According to ML-RPBE, the (012) surface of N3Sn2 (space group Cmcm) has an adsorption energy of NH2 by RPBE of -0.1 eV.
At the ML-r2SCAN level, a neutral O vacancy (V_O) in Mn2ZrSO6 (space group R3) (in the oxygen-rich limit) shows a defect formation energy of 3.9 eV.